β-AlIn0.5Ga0.5O3/β-Al0.5In0.5GaO3 on β-Ga2O3(001) / an ML model of a dielectric-dependent hybrid+SOC (remark: this method failed a lab check) / valence-band edge of the first layer above that of the second layer -0.2 eV
β-Al1.25In0.5Ga0.25O3/β-Al0.25In0.25Ga1.5O3, pseudomorphic on β-Al1.25In0.5Ga0.25O3(−201) / an ML model of a dielectric-dependent hybrid+SOC (remark: this method failed a lab check) / valence-band edge of the first layer above that of the second layer -0.1 eV
β-(AlxGa1−x)2O3 (x = 0.75)/β-InScO3, pseudomorphic on β-Al0.75Ga1.25O3(−201) / an ML model of a dielectric-dependent hybrid+SOC (remark: this method failed a lab check) / valence-band edge of the first layer above that of the second layer -1.0 eV
PbHfxSn1−xO3 (x = 0.25)/LaxBi1−xScO3 (x = 0.5), pseudomorphic on La0.5Bi0.5ScO3(001) / an ML model of a dielectric-dependent hybrid+SOC (remark: this method failed a lab check) / valence-band edge of the first layer above that of the second layer -0.2 eV
PbZrO3/BiInO3 on Sr0.5Ca0.5HfO3(001) / an ML model of a dielectric-dependent hybrid+SOC (remark: this method failed a lab check) / valence-band edge of the first layer above that of the second layer 0.0 eV
PbZr0.25Ti0.75O3/KNbO3 on KTaO3(001) / an ML model of a dielectric-dependent hybrid+SOC (remark: this method failed a lab check) / valence-band edge of the first layer above that of the second layer 0.8 eV
KNbO3/KTaxSb1−xO3 (x = 0.5), pseudomorphic on YInO3(001) / an ML model of a dielectric-dependent hybrid+SOC (remark: this method failed a lab check) / valence-band edge of the first layer above that of the second layer 0.5 eV
LaxBi1−xInO3 (x = 0.5)/KxNa1−xTaO3 (x = 0.5), pseudomorphic on SrTiO3(001) / an ML model of a dielectric-dependent hybrid+SOC (remark: this method failed a lab check) / valence-band edge of the first layer above that of the second layer 1.0 eV
β-Lu2O3/β-(AlxGa1−x)2O3 (x = 0.625), pseudomorphic on β-Ga2O3(001) / an ML model of a dielectric-dependent hybrid+SOC (remark: this method failed a lab check) / valence-band edge of the first layer above that of the second layer 0.8 eV
β-AlGaO3/β-(AlxGa1−x)2O3 (x = 0.75), pseudomorphic on β-Al0.5Ga1.5O3(−201) / an ML model of a dielectric-dependent hybrid+SOC (remark: this method failed a lab check) / valence-band edge of the first layer above that of the second layer 0.2 eV
BiScxIn1−xO3 (x = 0.5)/LaScO3, pseudomorphic on BiSc0.5In0.5O3(001) / an ML model of a dielectric-dependent hybrid+SOC (remark: this method failed a lab check) / valence-band edge of the first layer above that of the second layer 0.8 eV
β-Al1.25In0.5Ga0.25O3/β-(AlxGa1−x)2O3 (x = 0.625), pseudomorphic on β-Al0.25Ga1.75O3(−201) / an ML model of a dielectric-dependent hybrid+SOC (remark: this method failed a lab check) / valence-band edge of the first layer above that of the second layer 0.4 eV
SrHfxTi1−xO3 (x = 0.5)/BaxCa1−xSnO3 (x = 0.5), pseudomorphic on Ba0.5Pb0.5Hf0.25Sn0.75O3(001) / an ML model of a dielectric-dependent hybrid+SOC (remark: this method failed a lab check) / valence-band edge of the first layer above that of the second layer 0.5 eV
β-(InxGa1−x)2O3 (x = 0.125)/β-(AlxGa1−x)2O3 (x = 0.75), pseudomorphic on β-AlIn0.25Ga0.75O3(−201) / an ML model of a dielectric-dependent hybrid+SOC (remark: this method failed a lab check) / valence-band edge of the first layer above that of the second layer 0.5 eV
β-AlxIn1−xGaO3 (x = 0.75)/β-(AlxGa1−x)2O3 (x = 0.75), pseudomorphic on β-Al0.75In0.25GaO3(001) / an ML model of a dielectric-dependent hybrid+SOC (remark: this method failed a lab check) / valence-band edge of the first layer above that of the second layer 0.3 eV
BaxSr1−xHfO3 (x = 0.5)/LaAlxSc1−xO3 (x = 0.25), pseudomorphic on PbSnO3(001) / an ML model of a dielectric-dependent hybrid+SOC (remark: this method failed a lab check) / valence-band edge of the first layer above that of the second layer -0.5 eV